Estimated by a model fitted to DFT

Formula; Space group; Case; Method; Remark; Result
diamond-cubic carbon; Fd3̄m, no. 227; vacancy-assisted diffusion of substitutional Si on C sites, +1 charge state; ML-estimated r2SCAN meta-GGA; -; migration barrier 8.53 eV
3C-silicon carbide; F4̄3m, no. 216; Ge atom occupying a Si lattice site neighboring a vanadium interstitial; ML-HSE06 hybrid DFT; -; complex binding energy for (Ge_Si-vanadiumᵢ) (q = +2) formed from Ge_Si (q = 0) + vanadiumᵢ (q = +2) (positive if bound) 0.01 eV
HfZrO₄ (HZO); Pc, no. 7; Ta atom occupying a Zr lattice site neighboring a Zr vacancy, ordered arrangement of the alloy atoms; ML-predicted HSE06 hybrid DFT; shallow levels aren't counted; (-4/-3) thermodynamic transition level above the valence band edge 5.33 eV
m-hafnium dioxide; -; Cu interstitial neighboring a H interstitial; ML-HSE06 hybrid DFT; -; complex binding energy for (Cuᵢ-Hᵢ) (q = +2) formed from Cuᵢ (q = +1) + Hᵢ (q = +1) (positive if bound) 0.02 eV
rutile SnO2; P42/mnm; Be on Sn's site next to interstitial Cl; ML-HSE06 hybrid DFT; -; complex binding energy for EF at the CBM (positive if bound) 2.04 eV
Si (silicon); -; vacancy-assisted diffusion of substitutional Bi on Si sites, neutral; ML-predicted r2SCAN meta-GGA; -; migration barrier 1.76 eV
MgO (magnesia); -; Hf atom occupying a Mg lattice site neighboring a Mg vacancy; ML-predicted HSE06 hybrid DFT; -; complex binding energy for (Hf_Mg-V_Mg) (q = -1) formed from Hf_Mg (q = +1) + V_Mg (q = -2) (positive if bound) 1.17 eV
monoclinic ZrO2; P21/c; W on Zr's site next to interstitial N; estimated HSE06 hybrid DFT; -; complex binding energy for (W_Zr-Nᵢ) (q = 0) formed from W_Zr (q = +1) + Nᵢ (q = -1) (positive if bound) 1.22 eV
tungstenite (tungsten disulphide); P6₃/mmc, no. 194; C atom occupying a S lattice site neighboring a Hf atom occupying a W lattice site; ML-predicted HSE06 hybrid DFT; shallow levels aren't counted; (-2/-1) thermodynamic transition level below the conduction band edge 0.66 eV
AlAs (aluminum arsenide); -; I atom occupying an As lattice site neighboring a Mo atom occupying an Al lattice site; surrogate HSE06 hybrid DFT; -; complex binding energy for (I_As-Mo_Al) (q = +2) formed from I_As (q = +2) + Mo_Al (q = 0) (positive if bound) 0.47 eV
ZnTe (zinc telluride); -; P atom occupying a Te lattice site neighboring a Ti atom occupying a Zn lattice site; estimated HSE06 hybrid DFT; shallow levels aren't counted; (0/+1) thermodynamic transition level above the valence band edge 0.76 eV
anatase titania; -; C atom occupying a Ti lattice site neighboring a Mg atom occupying a Ti lattice site; ML-estimated HSE06 hybrid DFT; -; complex binding energy for (C_Ti-Mg_Ti) (q = 0) formed from C_Ti (q = 0) + Mg_Ti (q = 0) (positive if bound) 1.06 eV
CaF2; Fm-3m; N migration by the interstitial mechanism, fluorite-type, charge 0; estimated r2SCAN meta-GGA; -; migration barrier 0.56 eV
α-quartz germanium oxide; P3₁21, no. 152; diffusion of interstitial W, +1 charge state; estimated HSE06 hybrid DFT; -; migration barrier 1.37 eV
hexagonal lanthanum(III) oxide; -; F atom occupying an O lattice site neighboring a S atom occupying an O lattice site; estimated HSE06 hybrid DFT; -; complex binding energy for neutral defects (positive if bound) 0.22 eV
Si2N2O; Cmc21; Si on O's site next to Zn on Si's site; estimated HSE06 hybrid DFT; shallow levels aren't counted; (-4/-3) thermodynamic transition level above the valence band edge 4.89 eV